{"compound": "two-layer Ca2CuO2I2", "method": "ML-r2SCAN+rVV10", "remark": "this method failed a lab check", "W_sep [J/m2]": 0.25}
{"compound": "Ir(001) on NiGe(111) (MnP structure)", "method": "ML-r2SCAN+rVV10", "remark": "this method failed a lab check", "ideal work of separation [J/m2]": 4.1}
{"compound": "ordered Sr0.5Ca0.5O", "space_group": "Pnma, No. 62", "method": "ML-DFT-r2SCAN", "average electron effective mass [m_e]": 0.6}
{"compound": "Ag1 Bi1 Fr2 I6", "space_group": "Fm-3m, No. 225", "system": "V_I[0], I-rich", "method": "ML-DFT-r2SCAN", "E_form [eV]": 1.9}